These calculated values have been blurred a little, so none is exact.

For the binding energy (energy released on pairing) for neutral defects for O on N's site next to interstitial F in wurtzite GaN (P63mc) (remark: F_i can rearrange into a lower defect), the approximate hybrid DFT (HSE06) value is 3.38 eV.
The approximate hybrid DFT (HSE06) number for the binding energy (energy released on pairing) for neutral defects of Mg on Zn's site next to S on O's site in wurtzite ZnO (P63mc) is about -0.63 eV.
Evaluating the binding energy (energy released on pairing) for neutral defects for a C–Mg defect pair (C$_\text{O}$–Mg$_\text{In}$) in bixbyite In$_2$O$_3$ (Ia-3, No. 206) (remark: C_O–Mg_In(+3) has rearranged away from the named sites) with approximate hybrid DFT (HSE06) gives 3.89 eV.
We report the approximate hybrid DFT (HSE06) binding energy (energy released on pairing) for neutral defects for In on Ga's site next to Mg on Ga's site in β-Ga2O3 (C2/m) as 0.15 eV.
